# Learned estimates of DFT results for real and hypothetical materials

ML-r2SCAN+rVV10 run on MnH₂C₆O₄S [C2/c] (remark: without LO-TO splitting) finished: highest Γ-point phonon frequency = 3245 cm-1
ML-r2SCAN run on Zn2WO5 [C2/c] (remark: without LO-TO splitting) finished: highest Γ-point phonon frequency = 885 cm-1
ML-r2SCAN run on La₃PdBiS₇ [P6₃] (remark: without LO-TO splitting) finished: highest Γ-point phonon frequency = 340 cm-1
ML-r2SCAN run on Y₃Si₂O₈Cl [C222] (remark: without LO-TO splitting) finished: highest Γ-point phonon frequency = 1013 cm-1
ML-r2SCAN run on IrCr5S8 [P-3m1] (remark: without LO-TO splitting) finished: highest Γ-point phonon frequency = 387 cm-1
ML-r2SCAN+rVV10 run on Al₂₁In₁₇Te₃As₃₆ [Aea2] (remark: without LO-TO splitting) finished: highest Γ-point phonon frequency = 389 cm-1
ML-r2SCAN0 run on Ba9In12GeSb2O34 [P21/c] (remark: without LO-TO splitting) finished: highest Γ-point phonon frequency = 762 cm-1
ML-HSE06 run on Ho3YO6 [R-3] (remark: without LO-TO splitting) finished: highest Γ-point phonon frequency = 627 cm-1
ML-HSEsol run on Zn₄OS₃ [Pmn2₁] (remark: without LO-TO splitting) finished: highest Γ-point phonon frequency = 483 cm-1
ML-r2SCAN0 run on AgInCr₂O₈·2H₂O [P1̄] (remark: without LO-TO splitting) finished: highest Γ-point phonon frequency = 3450 cm-1
ML-r2SCAN run on Ti5TePdS6 [C2/m] (remark: without LO-TO splitting) finished: highest Γ-point phonon frequency = 372 cm-1
ML-r2SCAN run on NaLa4PC2O13 [Pc] (remark: without LO-TO splitting) finished: highest Γ-point phonon frequency = 1461 cm-1
ML-r2SCAN run on Cs₂CO₃ [P2₁/c] (remark: without LO-TO splitting) finished: highest Γ-point phonon frequency = 1484 cm-1
ML-r2SCAN run on SrPd₂InGa [C222₁] (remark: without LO-TO splitting) finished: highest Γ-point phonon frequency = 205 cm-1
ML-r2SCAN+rVV10 run on HoScSe [Ama2] (remark: without LO-TO splitting) finished: highest Γ-point phonon frequency = 244 cm-1
ML-PBE0 run on Ca7Mg(O2)8 [P1] (remark: without LO-TO splitting) finished: highest Γ-point phonon frequency = 987 cm-1
ML-r2SCAN run on Cu₁₁Sb₃ [Amm2] (remark: without LO-TO splitting) finished: highest Γ-point phonon frequency = 224 cm-1
ML-r2SCAN+U run on NiZrF₆ [R3̄] (remark: without LO-TO splitting) finished: highest Γ-point phonon frequency = 635 cm-1
ML-HSE06 run on FrLi₃Zr₃O₈ [Ccc2] (remark: without LO-TO splitting) finished: highest Γ-point phonon frequency = 768 cm-1
ML-r2SCAN run on NaCuMo₃P₃S₁₀ [P1̄] (remark: without LO-TO splitting) finished: highest Γ-point phonon frequency = 587 cm-1
ML-r2SCAN+rVV10 run on Ga3S7 [Pc] (remark: without LO-TO splitting) finished: highest Γ-point phonon frequency = 496 cm-1
ML-HSE06 run on Tl₂Hf₁₂O₂₅ [P1] (remark: without LO-TO splitting) finished: highest Γ-point phonon frequency = 838 cm-1
ML-r2SCAN run on CaYZn [I4mm] (remark: without LO-TO splitting) finished: highest Γ-point phonon frequency = 179 cm-1
ML-r2SCAN run on HIrO(VO₄) [R3] (remark: without LO-TO splitting) finished: highest Γ-point phonon frequency = 2798 cm-1
ML-r2SCAN run on K2NiF4-type K₂ZnF₄ (remark: without LO-TO splitting) finished: highest Γ-point phonon frequency = 426 cm-1
ML-r2SCAN run on Ti₁₂Zn₃₃Ni₁₄Pt₄Au [Cmmm] (remark: without LO-TO splitting) finished: highest Γ-point phonon frequency = 302 cm-1
ML-r2SCAN run on BaSrZn₃Se₅ [P4̄2m] (remark: without LO-TO splitting) finished: highest Γ-point phonon frequency = 239 cm-1
ML-PBEsol+U run on NiWO4 [P2/c] (remark: without LO-TO splitting) finished: highest Γ-point phonon frequency = 886 cm-1
ML-r2SCAN run on NbCoGa [Pnma] (remark: without LO-TO splitting) finished: highest Γ-point phonon frequency = 288 cm-1
ML-PBE0 run on ZnBrF₅ [Cm] (remark: without LO-TO splitting) finished: highest Γ-point phonon frequency = 617 cm-1
ML-r2SCAN run on ordered Sr₁.₅Ca₁.₅Si₆N₄O₉ [Pmm2] (remark: without LO-TO splitting) finished: highest Γ-point phonon frequency = 1186 cm-1
ML-r2SCAN run on SbAsO3 [P21/c] (remark: without LO-TO splitting) finished: highest Γ-point phonon frequency = 805 cm-1